Compound	Theory	Remark	Valence band offset ΔE_v (positive if lower in the second layer) [eV]
GaSb/InPSb (Sb content 25%) heterojunction on a (110) GaP substrate	ML-HSE06 with spin–orbit coupling	this method failed a lab check	0.63
Ge/In0.125Al0.375Ga0.5As on Si0.75Ge0.25(001)	ML-HSE06 with spin–orbit coupling	this method failed a lab check	0.74
AlAs0.875Sb0.125/In0.9375Al0.0625P on In0.25Ga0.75As(001)	ML-HSE06 with spin–orbit coupling	this method failed a lab check	0.12
InGaP (In content 12.5%)/GaPSb (Sb content 31.25%) heterojunction on a (001) GaP substrate	ML-HSE06 with spin–orbit coupling	this method failed a lab check	-0.90